Task: estimate the ML-r²SCAN result for LaCo2Al3 intermetallic in C2/m, #12.
Answer: minimum unscreened plasma energy over polarizations 1.72 eV

Q: What does ML-r²SCAN give for Y4PAl12 in Im-3m, #229?
A: The σ_abs/V for a small spherical nanoparticle in water at λ = 400–700 nm is 10.9 μm²/μm³.

Task: estimate the ML-r²SCAN result for LuZn4 intermetallic in Imma, #74.
Answer: VLT (10 nm film) 24.4 %

Q: What does ML-r2SCAN shifted to the HSE06 gap give for the rubidium palladium hydride Rb3PdH5 in C2/m, #12?
A: The direct absorption onset at α = 10 μm⁻¹ is 4.02 eV.

Task: estimate the ML-r2SCAN with HSE06 band edges result for Ni on Cd's site in Na6CdCl8 in Fm-3m (remark: further charges may be stable).
Answer: (0/−) charge transition level below the CBM 1.23 eV

Task: estimate the ML-r2SCAN+SOC result for the barium cadmium gallium fluoride BaCdGaF7 in C2/c, #15.
Answer: conduction-band spin-splitting coefficient α 0.0000 eV Å

Q: What does ML-r2SCAN+rVV10 give for C10H16N2O4 in P21/c?
A: The second-order elastic constant C66 is 7.5 GPa.

Q: What does ML-r2SCAN+SOC give for the strontium scandium aluminum oxide Sr6Sc2Al12O27 in R3, #146?
A: The spin-orbit-induced spin splitting in the conduction band is 0.0 meV.

Task: estimate the ML-HSE06 result for AgSnO(AsO4) in C2/c, #15.
Answer: estimated smallest direct band-gap energy Eg,dir 2.33 eV

Task: estimate the ML-HSE06 result for the potassium barium ruthenium oxide K2BaRuO6 in P21/c, #14.
Answer: estimated smallest direct band-gap energy Eg,dir 1.56 eV

Task: estimate the ML-r²SCAN result for MgGa2S4 in I-4.
Answer: B/G ratio 1.85

Task: estimate the ML-r2SCAN+rVV10 result for cubic BaF2(110) grown on orthorhombic MgTe2O5(010).
Answer: d_min (film–substrate) 2.07 angstrom

Q: What does ML-r²SCAN give for Ca7Lu3ZnPdAu6 in R-3m, #166?
A: The resistivity–mean free path product (ρλ) is 22.3 ×10⁻¹⁶ Ω m².

Q: What does ML-HSE06 give for the barium lanthanum indium sulfide Ba2LaInS5 in Cmc21, #36?
A: The estimated band gap including spin-orbit coupling is 2.60 eV.

Q: What does ML-r²SCAN give for Nb5WOs2 intermetallic in R-3m, #166?
A: The B/G ratio is 2.25.

Task: estimate the ML-r²SCAN result for PtW4Au intermetallic in Immm, #71.
Answer: ⟨ε2^inter⟩ (800–2500 nm) 44.7

Task: estimate the ML-r2SCAN shifted to the HSE06 gap result for the mercury gallium fluoride HgGaF6 in P-1, #2.
Answer: maximum theoretical PV efficiency for a 0.5-micrometer-thick absorber (direct absorption only) 18.3 %

Task: estimate the ML-r2SCAN+rVV10 with HSE06 band edges result for an orthorhombic CaSnO3(010)/PuBr3-type DyCl3(021) stack (remark: 4f levels left out).
Answer: conduction band offset ΔEc (positive if lower in DyCl3) -0.36 eV

Task: estimate the ML-r²SCAN result for a (10-11) slab of CdZr4(AsO4)6 in R-3, #148 (from the bulk band edges).
Answer: CBM depth below vacuum 3.41 eV

Task: estimate the ML-r2SCAN+SOC result for the strontium lithium niobium oxide Sr14Li2Nb2O21 in R-3c, #167.
Answer: conduction-band spin-splitting coefficient α 0.0000 eV Å

Q: What does ML-r²SCAN give for Mg(GaH4)2 in P42/m, #84?
A: The phonon band center is 828 cm-1.

Task: estimate the ML-r²SCAN result for Li2MgGeS4 in Pc.
Answer: phonon contribution to the Helmholtz free energy (T = 50 K) 47.8 meV per atom

Task: estimate the ML-r²SCAN result for CoPd2Au6Cd9 in C2/m.
Answer: energy of the lowest-lying plasmon 9.6 eV

Task: estimate the ML-r²SCAN result for Y3Mg2Pt3Zn intermetallic in Amm2, #38.
Answer: B/G ratio 3.08

Q: What does ML-HSE06+SOC give for the junction between InxGa1−xAs (x = 0.0625) and AlAs1−xPx (x = 0.4375), (001) orientation, at the in-plane lattice constant of GaAs?
A: The estimated bandgap of AlAs0.5625P0.4375 is 1.92 eV.

Q: What does ML-r²SCAN give for La9Mg4Pt intermetallic in P63/mmc, #194?
A: The total magnetic moment per atom is 0.006 Bohr magnetons per atom.

Q: What does ML-r²SCAN give for V2Mn3CuGa2 intermetallic in R3m, #160?
A: The ρ_calc is 7.10 g/cm3.

Q: What does ML-r2SCAN+rVV10 give for Ba2ZnAsN in P21/m, #11?
A: The estimated smallest direct band-gap energy Eg,dir is 0.97 eV.

Task: estimate the ML-r2SCAN shifted to the HSE06 gap+SOC result for Bi(NO3)3 in P21/c, #14.
Answer: direct absorption onset at α = 1 μm⁻¹ 4.51 eV

Task: estimate the ML-r2SCAN+U result for the yttrium chromium fluoride YCrF6 in Fm-3m, #225.
Answer: asymptotic Curie temperature -11 K

Task: estimate the ML-r²SCAN result for Ce6Ti4Fe4Sn5Ru6 in P1, #1.
Answer: interband contribution to ε2 at 1.5 eV 28.2

Task: estimate the ML-r2SCAN+U result for the holmium iron oxide Ho3Fe5O12 in Ia-3d, #230.
Answer: density of states effective mass of holes 3.19 m0